Surrogate-model predictions

{"formula": "Ir(111) bonded to olivine-type BeAl2O4(100)", "xc": "ML-r2SCAN+rVV10", "remark": "this method failed a lab check: a work of adhesion's change between two substrates", "interface separation energy [J m⁻²]": 1.54}
{"formula": "monoclinic Ni3Sn4(20-1)/tetragonal LaOF(101)", "xc": "ML-r2SCAN+rVV10", "remark": "this method failed a lab check: work of separation", "work of separation per unit area [J m⁻²]": 0.7}
{"formula": "C15 YPt2(110)/hexagonal Cd(10-10)", "xc": "ML-r2SCAN+rVV10", "work of separation per unit area [J m⁻²]": 2.6}
{"formula": "chalcopyrite AgAlTe2(101)/antiperovskite Na3OCl(110)", "xc": "ML-r2SCAN+rVV10", "work of separation per unit area [J m⁻²]": 0.55}
{"formula": "Pd(001) bonded to FeB-type TiSi(001)", "xc": "ML-r2SCAN+rVV10", "remark": "this method has passed no lab check, and failed one on pairs that react", "interface separation energy [J m⁻²]": 4.18}
{"formula": "tetragonal ZnGeAs2(110)/trirutile MgSb2O6(001)", "xc": "ML-r2SCAN+rVV10", "work of separation per unit area [J m⁻²]": 1.32}
{"formula": "hexagonal AlN(11-20)/rock-salt NdN(100)", "xc": "ML-r2SCAN+rVV10", "work of separation per unit area [J m⁻²]": 2.42}
{"formula": "tetragonal Mn2Au(001)/cubic SrS(100)", "xc": "ML-r2SCAN+rVV10", "remark": "this method failed a lab check: work of separation", "work of separation per unit area [J m⁻²]": 0.92}
{"formula": "P-6m2 WC(10-11) on I4/mcm Zr2Ni(211)", "xc": "ML-r2SCAN+rVV10", "work of separation per unit area [J m⁻²]": 4.45}
{"formula": "L12 ScRh3(100)/hexagonal ScB2(11-20)", "xc": "ML-r2SCAN+rVV10", "work of separation per unit area [J m⁻²]": 4.88}
{"formula": "cubic RhSi(111)/orthorhombic Ca3SiO(110)", "xc": "ML-r2SCAN+rVV10", "remark": "this method failed a lab check: work of separation", "work of separation per unit area [J m⁻²]": 2.48}
{"formula": "C15 YRh2(110)/cubic ScAs(100)", "xc": "ML-r2SCAN+rVV10", "work of separation per unit area [J m⁻²]": 2.38}
{"formula": "P-62m TaN(11-20) on I41/amd Mo2N(001)", "xc": "ML-r2SCAN+rVV10", "work of separation per unit area [J m⁻²]": 3.77}
{"formula": "R-3m LiCoO2(10-14) on R-3m RbLuS2(0001)", "xc": "ML-r2SCAN+rVV10", "work of separation per unit area [J m⁻²]": 0.31}
{"formula": "Sr(001) on SrO-ended SrTiO3(001) (cubic perovskite structure)", "xc": "ML-r2SCAN+rVV10", "remark": "this method failed a lab check: a work of adhesion's change between two substrates", "interface separation energy [J m⁻²]": 0.54}
{"formula": "P-3m1 Ta2C(0001) on I4/mmm Pt2Si(101)", "xc": "ML-r2SCAN+rVV10", "work of separation per unit area [J m⁻²]": 4.21}
{"formula": "orthorhombic PdSe2(001)/cubic InP(100)", "xc": "ML-r2SCAN+rVV10", "work of separation per unit area [J m⁻²]": 0.64}
{"formula": "Nb(110) bonded to Ta-ended TaN(10−12) (tungsten carbide type)", "xc": "ML-r2SCAN+rVV10", "remark": "this method has passed no lab check, and failed one on pairs that react", "interface separation energy [J m⁻²]": 4.01}
{"formula": "tetragonal PdHg(111)/C15 MgCu2(100)", "xc": "ML-r2SCAN+rVV10", "work of separation per unit area [J m⁻²]": 2.83}
{"formula": "cubic RbF(100)/orthorhombic BaZnOS(010)", "xc": "ML-r2SCAN+rVV10", "work of separation per unit area [J m⁻²]": 0.35}
{"formula": "fcc Au(110)/orthorhombic PtSi(100)", "xc": "ML-r2SCAN+rVV10", "work of separation per unit area [J m⁻²]": 2.58}
{"formula": "pyroxene-type BiGaO3(100)/hexagonal ZnO(10-10)", "xc": "ML-r2SCAN+rVV10", "work of separation per unit area [J m⁻²]": 1.67}
{"formula": "L12 NbIr3(111)/tetragonal CoPt(100)", "xc": "ML-r2SCAN+rVV10", "work of separation per unit area [J m⁻²]": 4.42}
{"formula": "cubic V3Sn(110)/cubic Rb2SnCl6(110)", "xc": "ML-r2SCAN+rVV10", "remark": "this method failed a lab check: work of separation", "work of separation per unit area [J m⁻²]": 1.82}